Estimates for ideal, clean interfaces

Pm-3m ThRh3(100) on R-3m Sr2NI(0001); ML-estimated r2SCAN+rVV10 (remark: this method failed a lab check: work of separation); work of separation: 1.17 J/m²
rutile-type GeO2(100)–Ir(001) interface; ML-estimated r2SCAN+rVV10 (remark: this method failed a lab check: a work of adhesion's change between two substrates); work of separation: 1.4 J/m²
V2AlC(10-10) on a SrMg(110) substrate; ML-estimated r2SCAN+rVV10; work of separation: 1.48 J/m²
Pd3Sn(110) on a Pt(110) substrate; ML-estimated r2SCAN+rVV10; work of separation: 4.38 J/m²
Bi(0001) on a cubic GaN(110) substrate; ML-estimated r2SCAN+rVV10 (remark: this method failed a lab check: work of separation); work of separation: 0.52 J/m²
Mo-terminated Mo3Si(001)–Pt(111) interface; ML-estimated r2SCAN+rVV10 (remark: this method has passed no lab check, and failed one on pairs that react); work of separation: 4.55 J/m²
Co2B(101) on a HfN(100) substrate; ML-estimated r2SCAN+rVV10; work of separation: 3.65 J/m²
Sb(0001) on a ZrH2(112) substrate; ML-estimated r2SCAN+rVV10; work of separation: 1.18 J/m²
NbSe2(0001) on a Ti3Al(0001) substrate; ML-estimated r2SCAN+rVV10; work of separation: 2.74 J/m²
Ti2N(111)–Re(0001) interface; ML-estimated r2SCAN+rVV10 (remark: this method has passed no lab check, and failed one on pairs that react); work of separation: 3.95 J/m²
TiPtGe(110) on an InP(110) substrate; ML-estimated r2SCAN+rVV10; work of separation: 2.49 J/m²
cubic La(110) on an ErNiSb(110) substrate; ML-estimated r2SCAN+rVV10 (remark: this method failed a lab check: work of separation); work of separation: 2.23 J/m²
CuAl(10-1) on a Ni3S2(10-11) substrate; ML-estimated r2SCAN+rVV10; work of separation: 1.9 J/m²
Fe3C(110) on a NbRu(110) substrate; ML-estimated r2SCAN+rVV10; work of separation: 4.36 J/m²
HoS(100) on a Fe3O4(100) substrate; ML-estimated r2SCAN+rVV10; work of separation: 2.15 J/m²
Pd(100) on a Pd20Te7(01-12) substrate; ML-estimated r2SCAN+rVV10; work of separation: 2.84 J/m²